Q: What does ML-r2SCAN+rVV10 give for Cu(001) in contact with rock salt-structured VN(001) (remark: this method failed a lab check)?
A: The reversible work per unit area to separate the interface into two free surfaces is 1.88 J/m².

Task: estimate the ML-DFT (r2SCAN) result for La2Y2BeZnHgPt (Cm).
Answer: estimated bandgap 0.00 eV

Q: What does ML-DFT (r2SCAN) give for Ba7Ta2Cu7W2O25 (Pnma)?
A: The shear modulus μ is 63 GPa.

Task: estimate the ML-r2SCAN with HSE06 band edges result for As on Si's site in OsBeSi (I4mm) (remark: further charges may be stable).
Answer: (1+/0) donor level above the valence band 1.23 eV

Task: estimate the ML-DFT (r2SCAN) result for a dilute Rh solute in Pt (Fm-3m).
Answer: ΔH_sol (elemental solute reference) -0.20 eV

Task: estimate the ML-r2SCAN with HSE06's shift result for amorphous Te0.55Sb0.27P0.18 (remark: a learned potential made the glass; this method failed a lab check).
Answer: estimated Tauc band gap 0.62 eV

Q: What does ML-DFT (r2SCAN) give for an Au3Os/a-ZrO2 stack (remark: a learned potential made the glass; this method failed a lab check)?
A: The effective work function is 4.70 eV.

Q: What does ML-DFT (r2SCAN) give for GaTh2 (I4/mcm)?
A: The enthalpy of formation is -0.39 eV atom⁻¹.

Q: What does ML-DFT (r2SCAN) give for ZnAl2BeTe2As2 (R3m)?
A: The mean κ_lat at 300 K with no phonon–isotope scattering (r2SCAN phonon BTE) is 28.0 W m-1 K-1.

Q: What does ML-r2SCAN+U give for FeBeGeO4 (R3)?
A: The conduction-band effective mass is 0.47 m_e.

Task: estimate the ML-r2SCAN with HSE06 band edges result for the Mg2Y/Ge(111) contact (remark: this method failed a lab check).
Answer: electron injection barrier 0.41 eV

Q: What does ML-DFT (r2SCAN) give for amorphous Ge0.51Te0.49 (remark: a learned potential made the glass)?
A: The static dielectric constant is 30.7.

Q: What does ML-DFT (r2SCAN) give for Mg2ZrO4 (P-4m2)?
A: The conduction-band effective mass is 0.68 m_e.

Task: estimate the ML-r2SCAN+rVV10 with HSE06 band edges result for vanadium on the In site in ordered AgIn0.5Al0.5Te2 (I-4) (remark: further charges may be stable).
Answer: (0/1-) acceptor level above the valence band 1.18 eV

Q: What does ML-hybrid DFT (HSE06) give for Cs3La2CeSe6 (P-1)?
A: The electronic contribution to the dielectric constant is 4.40.

Task: estimate the ML-DFT (r2SCAN) result for amorphous Zr0.58Ta0.33Fe0.09 (remark: a learned potential made the glass).
Answer: energy of formation ΔE_f 0.16 eV atom⁻¹

Task: estimate the ML-DFT (r2SCAN) result for the PtTe/InAlP2(110) contact.
Answer: interfacial energy γ 0.44 J/m²

Task: estimate the ML-r2SCAN+rVV10 with HSE06 band edges result for CuAu(101) in contact with rutile-structured ZnF2(110).
Answer: electron injection barrier 1.47 eV

Q: What does ML-DFT (r2SCAN) give for Sc2Hf3Co2 (C2/m)?
A: The enthalpy of formation is -0.13 eV atom⁻¹.

Task: estimate the ML-DFT (r2SCAN) result for AlY3S6 (Cmc2_1).
Answer: B_0 71 GPa

Q: What does ML-r2SCAN+U+rVV10 give for melilite-type CoCa2Si2O7?
A: The enthalpy of formation is -3.00 eV atom⁻¹.

Q: What does an ML model of a dielectric-dependent hybrid+SOC give for the interface of SrZrO3 with AgTaO3 on AgTaO3(001) (remark: this method failed a lab check)?
A: The valence band offset (SrZrO3 relative to AgTaO3) is -0.99 eV.

Q: What does ML-r2SCAN+rVV10 with HSE06 band edges give for Os(0001) in contact with TiO2(101) (rutile type)?
A: The electron injection barrier is 0.82 eV.

Task: estimate the ML-hybrid DFT (HSE06) result for a S-site vacancy in InCu3PbS4 (Ama2) (remark: further charges may be stable).
Answer: (1+/0) donor level above the valence band 0.45 eV